Estimated by a model fitted to DFT

compound  space group  case  method  result
ZnTe  F-43m  vacancy-mediated Mg_Zn (V_Zn partner) [-2], zinc-blende  ML-r2SCAN  rate-limiting migration barrier 1.26 eV
AlN  -  P_Al-V_Al pair carrying total charge -1, wurtzite  estimated HSE06  rate-limiting migration barrier 3.38 eV
InP  F-43m  interstitial Al diffusion, zinc-blende, charge +3  surrogate r2SCAN  migration enthalpy 1.46 eV
Sc2O3  Ia-3  interstitial W diffusion, bixbyite, charge +2  ML-r2SCAN  migration enthalpy 2.31 eV
HfO2  P21/c  interstitial In [+1], monoclinic  estimated r2SCAN  long-range migration barrier 2.22 eV
SnO  P4/nmm  C migration by the vacancy mechanism, tetragonal, on O's site, paired with a vacancy of O, charge +2  ML-predicted r2SCAN  kinetic barrier to long-range diffusion 1.37 eV
Si  Fd-3m  interstitially diffusing Cr with charge +1, diamond-cubic  ML-HSE06  activation energy for migration 0.79 eV
rock-salt MgO  -  Nb_Mg bound to a nearest-neighbour Mg vacancy in charge state -1  ML-predicted r2SCAN  long-range migration barrier 3.04 eV
fluorite CaF2  -  Mo_Ca–V_Ca complex carrying total charge +2  estimated r2SCAN  kinetic barrier to long-range diffusion 2.92 eV
germanium  -  interstitially diffusing Br carrying total charge +3  surrogate r2SCAN  migration barrier 1.63 eV
bixbyite In2O3  -  interstitially diffusing Br in charge state +3  surrogate HSE06  migration barrier 1.55 eV
SiC  F-43m  +3 state of mobile interstitial Y, 3C  estimated r2SCAN  hopping barrier for long-range diffusion 2.91 eV
orthorhombic Si2N2O  -  F on interstitial sites with charge +1  ML-predicted HSE06  migration barrier 1.89 eV
WC-type TaN  -  Mn_N–V_N complex  ML-predicted r2SCAN  energy barrier for diffusion (excluding formation) 4.63 eV
zinc-blende ZnS  -  Sn(i) carrying total charge +2  ML-HSE06  migration barrier 1.05 eV
ZrN  -  Pt(N) diffusing via V(N), rock-salt  ML-r2SCAN  migration enthalpy 3.84 eV